To the reader: each result here is what a machine-learned model estimates the named functional would give, not a calculation or measurement. Some random noise has been added.

For reference, the ML-estimated r²SCAN relaxed separation work for Ba(110) on rock salt-type MgO(001) with a sheet density of 4.7e14 N atoms per cm² where the two meet (remark: not checked against measurements) is about 0.2 J m⁻².
Question: For an interface holding N at 1 monolayer coverage between Sn(100) and rock salt-type TaC(001) (remark: this method has passed no lab check, and failed one on pairs that react), what is the work of separation (relaxed, with the impurity staying on whichever surface gives the lower energy) in ML-estimated r²SCAN+rVV10? Answer: 0.88 J m⁻².
With ML-estimated HSE06, the binding energy (positive if bound) for neutral defects for the N(S)–Ag(Mo) pair in 2H-MoS2 is 0.5 eV.
Turning to the Re/Si(100) interface with one Hf atom in an interstitial position (remark: an idealized interface), the ML-estimated r²SCAN energy of segregation (dopant at the optimal interface site minus dopant in the semiconductor) amounts to -4.0 eV.
What does ML-estimated r²SCAN give for the solute segregation energy (energy with the dopant at its preferred interface site less that with it in the semiconductor) of YPb$_2$ on Si(100) with one Ag atom in an interstitial position at the interface (remark: an idealized interface)? -2.02 eV.
The energy of segregation (dopant at the optimal interface site minus dopant in the semiconductor) obtained with ML-estimated r²SCAN for an interface between RhGa and SiGe(110) containing a substitutional Bi atom (remark: an idealized interface) is -1.1 eV.
What does ML-estimated HSE06 give for the binding energy of the complex (neutral defects, energy cost of separating the pair) of the vacancy-O pair (Vac_{Hf}–Oᵢ) in ordered Hf₀.₅Zr₀.₅O₂ (Pc, no. 7, alloy in an ordered configuration)? 3.3 eV.
The ML-estimated r²SCAN data give the interfacial dopant segregation energy for B at a site normally held by Si sitting between the V film and the SiGe(100) surface (remark: an idealized interface) as -1.0 eV.
The dopant segregation energy (positive if the dopant prefers the semiconductor interior to every interface site) that ML-estimated r²SCAN assigns to one Al atom in place of a host Ge atom at the interface of Ge(110) with an overlayer of Be (remark: an idealized interface) is -0.5 eV.
If ML-estimated HSE06 is used for As on Ge's site next to Cu on Ge's site in zinc-blende SiGe (F-43m, an ordered alloy), the resulting pairing energy for neutral pair from neutral constituents (energy cost of separating the pair) is about 1.2 eV.
Checked the ML-estimated r²SCAN+rVV10 work of separation after relaxation for the Bi(0001)/V-terminated 211 MAX-type V$_2$AlC(0001) stack with an amount of F equivalent to 0.57 ML between the layers (remark: this method has passed no lab check, and failed one on pairs that react) and got 1.3 J m⁻².
